Estimates for ideal, clean interfaces

{"compound": "AlInAs2 (001) [zincblende (100)]/strontium bromide (001) interface", "method": "surrogate r²SCAN+rVV10", "work of separation per unit area [J m⁻²]": 0.34}
{"compound": "NdGa2 (0001)/titanium monosilicide (001) interface", "method": "surrogate r²SCAN+rVV10", "work of separation per unit area [J m⁻²]": 2.58}
{"compound": "gold (111)/dimolybdenum nitride (001) interface", "method": "surrogate r²SCAN+rVV10", "work of separation per unit area [J m⁻²]": 2.7}
{"compound": "I4/mcm Cr5B3(112) on Cmmm BiTi8O7(010)", "method": "surrogate r²SCAN+rVV10", "work of separation per unit area [J m⁻²]": 3.02}
{"compound": "6H silicon carbide (0001)B/silver selenate (001) interface", "method": "surrogate r²SCAN+rVV10", "work of separation per unit area [J m⁻²]": 2.13}
{"compound": "molybdenum diboride (10-14)/praseodymium oxysulfide (01-11) interface", "method": "surrogate r²SCAN+rVV10", "remark": "this method failed a lab check: work of separation", "work of separation per unit area [J m⁻²]": 1.31}
{"compound": "Pnma Ca2Sn(100) on P-1 Ca2V2O7(100)", "method": "surrogate r²SCAN+rVV10", "work of separation per unit area [J m⁻²]": 1.4}
{"compound": "gold (110)/nickel monoboride (010) interface", "method": "surrogate r²SCAN+rVV10", "work of separation per unit area [J m⁻²]": 2.75}
{"compound": "indium monosulfide (100)/lanthanum chromite (100) interface", "method": "surrogate r²SCAN+rVV10", "work of separation per unit area [J m⁻²]": 0.93}
{"compound": "hafnium (10-10)/pentamolybdenum trisilicide (100) interface", "method": "surrogate r²SCAN+rVV10", "work of separation per unit area [J m⁻²]": 4.51}
{"compound": "chromium tetraboride (101)/Ga2AsP (100) [zincblende (110)] interface", "method": "surrogate r²SCAN+rVV10", "remark": "this method failed a lab check: work of separation", "work of separation per unit area [J m⁻²]": 1.73}
{"compound": "antimony selenide (101)/Ba3As2O8 (01-12) interface", "method": "surrogate r²SCAN+rVV10", "work of separation per unit area [J m⁻²]": 0.34}
{"compound": "CoPt (101)/LaCuO3 (11-20) interface", "method": "surrogate r²SCAN+rVV10", "work of separation per unit area [J m⁻²]": 2.31}
{"compound": "P63/mmc Sr(10-10) on I41/a CaWO4(112)", "method": "surrogate r²SCAN+rVV10", "remark": "this method failed a lab check: work of separation", "work of separation per unit area [J m⁻²]": 0.85}
{"compound": "palladium (001)/Mg-terminated potassium magnesium fluoride (001) (cubic perovskite type)", "method": "surrogate r²SCAN+rVV10", "remark": "this method failed a lab check: a work of adhesion's change between two substrates", "interface separation energy [J m⁻²]": 0.61}
{"compound": "Pt2Ge3 (201)/HfSiS (001) interface", "method": "surrogate r²SCAN+rVV10", "work of separation per unit area [J m⁻²]": 0.66}